Machine-learning estimates, not calculations

{"formula": "monoclinic HfO2", "case": "Be–H defect pair (Be_i–H_i)", "xc": "ML-estimated HSE", "binding energy of the complex (positive means attraction) for Fermi level at the host's own trapped hole's level [eV]": -0.31}
{"formula": "sapphire (Al2O3)", "case": "Ca–In defect pair (Ca_Al–In_Al)", "xc": "ML-HSE", "binding energy of the complex (positive means attraction) for Ca_Al^- + In_Al^2- → (Ca_Al-In_Al)^3- [eV]": -0.46}
{"formula": "β-Si3N4", "case": "Ti–Fe defect pair (Ti_Si–Fe_i)", "xc": "surrogate HSE", "binding energy of the complex (positive means attraction) for Ti_Si^0 + Fe_i^0 → (Ti_Si-Fe_i)^0 [eV]": 0.97}
{"formula": "rutile GeO2", "case": "Ca–S defect pair (Ca_Ge–S_O)", "xc": "surrogate HSE", "binding energy of the complex (positive means attraction) for Ca_Ge^- + S_O^0 → (Ca_Ge-S_O)^- [eV]": 0.95}
{"formula": "zinc blende Si0.5Ge0.5", "case": "defect pair of I substituting for Ge and the vanadium interstitial, compositionally ordered alloy", "xc": "ML-estimated HSE", "binding energy of the complex (positive means attraction) for p-type limit, EF = Ev [eV]": -0.74}
{"formula": "ordered Hf0.5Zr0.5O2", "sg": "No. 7", "case": "La–O defect pair (La_Zr–O_i), compositionally ordered alloy", "xc": "ML-HSE", "binding energy of the complex (positive means attraction) for n-type limit, EF = Ec [eV]": 0.35}
{"formula": "monoclinic ZrO2", "sg": "No. 14", "case": "Mg–Y defect pair (Mg_Zr–Y_Zr)", "xc": "estimated HSE", "binding energy of the complex (positive means attraction) for EF = Ev + Eg/2 [eV]": -0.25}
{"formula": "Si", "case": "S–Fe defect pair (S_Si–Fe_i)", "xc": "ML-predicted HSE", "binding energy of the complex (positive means attraction) for S_Si^+ + Fe_i^0 → (S_Si-Fe_i)^+ [eV]": 0.73}